{"formula": "amorphous Ga0.59Zn0.3Mg0.11O1.29", "xc": "ML-r2SCAN+rVV10", "remark": "a learned potential made the glass", "Young's modulus of elasticity [GPa]": 104}
{"formula": "amorphous hafnium aluminum scandium lanthanum oxynitride (Hf0.4Al0.27Sc0.23La0.1O1.154N0.364)", "xc": "ML-r2SCAN+rVV10", "remark": "a learned potential made the glass", "Young's modulus of elasticity [GPa]": 140}
{"formula": "amorphous Al0.64Ti0.36O1.68", "xc": "ML-r2SCAN+rVV10", "remark": "a learned potential made the glass", "Young's modulus of elasticity [GPa]": 148}
{"formula": "amorphous Ni59Se23Te18", "xc": "ML-r2SCAN+rVV10", "remark": "a learned potential made the glass", "Young's modulus of elasticity [GPa]": 48.3}
{"formula": "amorphous Zr42Sr37Al17Y4 oxynitride with 38% N", "xc": "ML-r2SCAN+rVV10", "remark": "a learned potential made the glass", "Young's modulus of elasticity [GPa]": 91}
{"formula": "amorphous Fe0.69B0.23Co0.04Zr0.04", "xc": "ML-r²SCAN", "remark": "a learned potential made the glass; the modulus is about 15% above a fully relaxed glass's", "Young's modulus of elasticity [GPa]": 177}
{"formula": "amorphous Se0.56Zn0.23Ge0.21", "xc": "ML-r2SCAN+rVV10", "remark": "a learned potential made the glass", "Young's modulus of elasticity [GPa]": 27.8}
{"formula": "amorphous B70Si30 at 2.350 g/cm³", "xc": "ML-r2SCAN+rVV10", "remark": "a learned potential made the glass", "Young's modulus of elasticity [GPa]": 202}
{"formula": "amorphous Ta0.81Ge0.12In0.07Ox", "xc": "ML-r2SCAN+rVV10", "remark": "a learned potential made the glass", "Young's modulus of elasticity [GPa]": 89}
{"formula": "amorphous S0.48Si0.29Ga0.23", "xc": "ML-r2SCAN+rVV10", "remark": "a learned potential made the glass", "Young's modulus of elasticity [GPa]": 45.7}
{"formula": "amorphous As36S25P15Te24", "xc": "ML-r2SCAN+rVV10", "remark": "a learned potential made the glass", "Young's modulus of elasticity [GPa]": 19.4}
{"formula": "amorphous Mo0.63Ta0.33Si0.04", "xc": "ML-r²SCAN", "remark": "a learned potential made the glass; the modulus is about 15% above a fully relaxed glass's", "Young's modulus of elasticity [GPa]": 164}